{"formula": "melilite-type CoBa2Si2O7", "xc": "ML-r2SCAN", "magnetic polarization J [T]": 0.00}
{"formula": "CuCs8Ge3F24", "sg": "P-62m", "xc": "ML-r2SCAN", "magnetic polarization J [T]": 0.02}
{"formula": "Zr32CoO31", "sg": "Cm", "xc": "ML-r2SCAN", "magnetic polarization J [T]": 0.01}
{"formula": "Ir2Bi3Zn7Mg2O7", "sg": "P-3m1", "xc": "ML-r2SCAN+rVV10", "magnetic polarization J [T]": 0.02}
{"formula": "Ga2Mn5Si", "sg": "P4/mmm", "xc": "ML-r2SCAN", "magnetic polarization J [T]": 0.08}
{"formula": "CoSiO3", "sg": "Pbca", "xc": "ML-r2SCAN", "magnetic polarization J [T]": 0.00}
{"formula": "Nb3FeCa3KO13", "sg": "P21", "xc": "ML-r2SCAN", "magnetic polarization J [T]": 0.02}
{"formula": "SnFeMn", "sg": "P-3m1", "xc": "ML-r2SCAN", "magnetic polarization J [T]": 0.04}